Surrogate-model predictions

Within ML-r2SCAN+rVV10, V3Si(111) [Pm-3n] on top of Na2Te(111) [Fm-3m] (remark: this method failed a lab check: work of separation) is found to have a separation work of 0.85 J/m2.
R-3c Zr3O(0001) on R-3m Bi4Se3(0001) was studied in ML-r2SCAN+rVV10, where its separation work equals 2.94 J/m2.
Fm-3m Cu(100) on Cmc21 Rb2Se3(010) was studied in ML-r2SCAN+rVV10 (remark: this method failed a lab check: work of separation), where its separation work equals 1.04 J/m2.
Within ML-r2SCAN+rVV10, SrNbO3(010) [Pnma] on top of Sr2Ru3O10(10-1) [C2/m] is found to have a separation work of 4.07 J/m2.
Within ML-r2SCAN+rVV10, I-4 Ni3P(110) on Cmce Ba5Sb4(100) (remark: this method failed a lab check: work of separation) is found to have a separation work of 1.61 J/m2.
Within ML-r2SCAN+rVV10, YZn(110) [Pm-3m] on top of Li2S(111) [Fm-3m] (remark: this method failed a lab check: work of separation) is found to have a separation work of 0.81 J/m2.
Within ML-r2SCAN+rVV10, Cmcm YGe(111) on P4/mmm TiAlN2(001) [rock salt (100)] is found to have a separation work of 1.61 J/m2.
Within ML-r2SCAN+rVV10, Fm-3m HfB12(111) on C2/c CaAl4O7(100) (remark: this method failed a lab check: work of separation) is found to have a separation work of 1.46 J/m2.
Within ML-r2SCAN+rVV10, Pt(001) in contact with OsO2(101) (rutile type) (remark: this method has passed no lab check, and failed one on pairs that react) is found to have an ideal work of separation (W_sep) of 2.42 J/m2.
Within ML-r2SCAN+rVV10, Zr(0001) in contact with MoC(10−11) (tungsten carbide type) (remark: this method has passed no lab check, and failed one on pairs that react) is found to have an ideal work of separation (W_sep) of 4.37 J/m2.
Pm-3n Nb3Te(110) on Fm-3m MgO(100) was studied in ML-r2SCAN+rVV10 (remark: this method failed a lab check: work of separation), where its separation work equals 1.41 J/m2.
NdTe(100) [Fm-3m] on top of Ca4P2O(001) [I4/mmm] was studied in ML-r2SCAN+rVV10 (remark: this method failed a lab check: work of separation), where its separation work equals 1.2 J/m2.
Within ML-r2SCAN+rVV10, P6/mmm AlB2(10-11) on I-42d SiO2(101) (remark: this method failed a lab check: work of separation) is found to have a separation work of 2.02 J/m2.
Within ML-r2SCAN+rVV10, SrMg2Bi2(0001) [P-3m1] on top of CaCO3(0001) [R-3c] is found to have a separation work of 0.84 J/m2.
Within ML-r2SCAN+rVV10, Ni3N(0001) [P6322] on top of BeO(10-10) [P63mc] (remark: this method failed a lab check: work of separation) is found to have a separation work of 1.68 J/m2.
NiSi(011) [Pnma] on top of TiS3(001) [P21/m] was studied in ML-r2SCAN+rVV10 (remark: this method failed a lab check: work of separation), where its separation work equals 0.97 J/m2.
Nb2C(201) [Pnma] on top of RbSmO2(0001) [R-3m] was studied in ML-r2SCAN+rVV10 (remark: this method failed a lab check: work of separation), where its separation work equals 0.49 J/m2.
Within ML-r2SCAN+rVV10, AgMg(110) in contact with Sr-terminated SrHfO3(101) (orthorhombic perovskite type) (remark: this method failed a lab check: a work of adhesion's change between two substrates) is found to have an ideal work of separation (W_sep) of 0.74 J/m2.
Within ML-r2SCAN+rVV10, TaSi2(10-10) [P6422] on top of CsHgF3(110) [Pm-3m] (remark: this method failed a lab check: work of separation) is found to have a separation work of 3.11 J/m2.
AgInSe2(110) [I-42d] on top of AlSb(110) [F-43m] was studied in ML-r2SCAN+rVV10, where its separation work equals 1.26 J/m2.
Within ML-r2SCAN+rVV10, SrCaSi(001) [Pnma] on top of IrF3(01-12) [R-3c] is found to have a separation work of 2.92 J/m2.
MnSb(10-10) [P63/mmc] on top of Zr(0001) [P63/mmc] was studied in ML-r2SCAN+rVV10, where its separation work equals 2.8 J/m2.
F-43m ScPdSb(100) on Fm-3m PbSe(100) was studied in ML-r2SCAN+rVV10, where its separation work equals 1.42 J/m2.
Within ML-r2SCAN+rVV10, ZrSi2(010) [Cmcm] on top of SnO(001) [P4/nmm] (remark: this method failed a lab check: work of separation) is found to have a separation work of 1.4 J/m2.
K(110) in contact with Sn-terminated Ti2SnC(0001) (211 MAX type) was studied in ML-r2SCAN+rVV10 (remark: this method has passed no lab check, and failed one on pairs that react), where its ideal work of separation (W_sep) equals 1.32 J/m2.
V3B2(110) [P4/mbm] on top of LuMg(111) [Pm-3m] was studied in ML-r2SCAN+rVV10, where its separation work equals 3.35 J/m2.
Within ML-r2SCAN+rVV10, NiSi(111) [Pnma] on top of TiW(110) [Fd-3m] [bcc (110)] is found to have a separation work of 4.38 J/m2.
P6/mmm YSi2(10-10) on Fm-3m K2SiF6(111) was studied in ML-r2SCAN+rVV10 (remark: this method failed a lab check: work of separation), where its separation work equals 0.18 J/m2.
F-43m AlAs(110) on Fm-3m K2SnCl6(110) was studied in ML-r2SCAN+rVV10, where its separation work equals 0.33 J/m2.
CuAlS2(101) [I-42d] on top of LiZnP(110) [F-43m] was studied in ML-r2SCAN+rVV10, where its separation work equals 0.99 J/m2.
Rh(001) in contact with VSi2(0001) (C40 type) was studied in ML-r2SCAN+rVV10 (remark: this method has passed no lab check, and failed one on pairs that react), where its ideal work of separation (W_sep) equals 5.46 J/m2.
BaZnF4(010) [Cmc21] on top of CuAlSe2(101) [I-42d] was studied in ML-r2SCAN+rVV10, where its separation work equals 0.54 J/m2.